Predictions of a model fitted to DFT for real and hypothetical materials (not simulated directly):

TiN(100)–ML SnSe interface by ML-r²SCAN+rVV10 with HSE06 band edges (remark: this method failed a lab check) → ΦBn 0.09 eV
NbS2–ML MoSi2N4 interface by ML-r²SCAN+rVV10 with HSE06 band edges (remark: this method failed a lab check) → ΦBn 2.00 eV
VS2–ML α-In2Se3 (octahedral In down) interface by ML-r²SCAN+rVV10 with HSE06 band edges (remark: this method failed a lab check) → ΦBn 0.24 eV
monolayer BiOI on Pt(111) by ML-r²SCAN+rVV10 with HSE06 band edges (remark: this method failed a lab check) → ΦBn -0.13 eV
Sc(0001)–ML SnO interface by ML-r²SCAN+rVV10 with HSE06 band edges (remark: this method failed a lab check) → ΦBn 1.61 eV
Ni(100)–ML PtSe2 interface by ML-r²SCAN+rVV10 with HSE06 band edges (remark: this method failed a lab check) → ΦBn 1.11 eV
PdTe2–ML BiOI interface by ML-r²SCAN+rVV10 with HSE06 band edges (remark: this method failed a lab check) → ΦBn -0.06 eV
Co(0001)–ML ZrSe2 interface by ML-r²SCAN+rVV10 with HSE06 band edges (remark: this method failed a lab check) → ΦBn 0.27 eV
TiTe2–ML ZrNCl interface by ML-r²SCAN+rVV10 with HSE06 band edges (remark: this method failed a lab check) → ΦBn 0.38 eV
V(110)–ML Sb2Te3 interface by ML-r²SCAN+rVV10 with HSE06 band edges (remark: this method failed a lab check) → ΦBn -0.18 eV
NbS2–ML ZrSe3 interface by ML-r²SCAN+rVV10 with HSE06 band edges (remark: this method failed a lab check) → ΦBn 1.13 eV
Fe(110)–ML InSe interface by ML-r²SCAN+rVV10 with HSE06 band edges (remark: this method failed a lab check) → ΦBn 0.65 eV
monolayer ZrSe2 on Rh(111) by ML-r²SCAN+rVV10 with HSE06 band edges (remark: this method failed a lab check) → ΦBn 0.41 eV
TiN(110)–ML α-In2Se3 (octahedral In down) interface by ML-r²SCAN+rVV10 with HSE06 band edges (remark: this method failed a lab check) → ΦBn -0.15 eV
IrTe2–ML GaTe interface by ML-r²SCAN+rVV10 with HSE06 band edges (remark: this method failed a lab check) → ΦBn 1.06 eV
IrTe2–ML PdS2 interface by ML-r²SCAN+rVV10 with HSE06 band edges (remark: this method failed a lab check) → ΦBn 0.95 eV
Hf(10-10)–ML MoTe2 interface by ML-r²SCAN+rVV10 with HSE06 band edges (remark: this method failed a lab check) → ΦBn 0.73 eV
Td-WTe2–ML MoSe2 interface by ML-r²SCAN+rVV10 with HSE06 band edges (remark: this method failed a lab check) → ΦBn 0.84 eV
Cu(110)–ML MoSe2 interface by ML-r²SCAN+rVV10 with HSE06 band edges (remark: this method failed a lab check) → ΦBn 0.59 eV
Ni(100)–ML ZrSe2 interface by ML-r²SCAN+rVV10 with HSE06 band edges (remark: this method failed a lab check) → ΦBn 0.32 eV
Sn(101)–ML Bi2Se3 interface by ML-r²SCAN+rVV10 with HSE06 band edges (remark: this method failed a lab check) → ΦBn -0.78 eV
monolayer BiOI on ZrSiTe by ML-r²SCAN+rVV10 with HSE06 band edges (remark: this method failed a lab check) → ΦBn 0.10 eV
TiN(100)–ML WSi2N4 interface by ML-r²SCAN+rVV10 with HSE06 band edges (remark: this method failed a lab check) → ΦBn 0.08 eV
VS2–ML MoS2 interface by ML-r²SCAN+rVV10 with HSE06 band edges (remark: this method failed a lab check) → ΦBn 1.34 eV
CoSi2(110)–ML GaS interface by ML-r²SCAN+rVV10 with HSE06 band edges (remark: this method failed a lab check) → ΦBn 0.76 eV
1T-TaSe2–ML SnS interface by ML-r²SCAN+rVV10 with HSE06 band edges (remark: this method failed a lab check) → ΦBn 1.73 eV
monolayer WSSe (Se side down) on TiC(100) by ML-r²SCAN+rVV10 with HSE06 band edges (remark: this method failed a lab check) → ΦBn 1.20 eV
Cu(100)–ML GeSe interface by ML-r²SCAN+rVV10 with HSE06 band edges (remark: this method failed a lab check) → ΦBn 0.81 eV
ZrTe2–ML MoSi2N4 interface by ML-r²SCAN+rVV10 with HSE06 band edges (remark: this method failed a lab check) → ΦBn 1.37 eV
TiSe2–ML MoSi2N4 interface by ML-r²SCAN+rVV10 with HSE06 band edges (remark: this method failed a lab check) → ΦBn 1.79 eV
NiTe2–ML MoTe2 interface by ML-r²SCAN+rVV10 with HSE06 band edges (remark: this method failed a lab check) → ΦBn 0.74 eV
Cr(110)–ML BiOBr interface by ML-r²SCAN+rVV10 with HSE06 band edges (remark: this method failed a lab check) → ΦBn -0.58 eV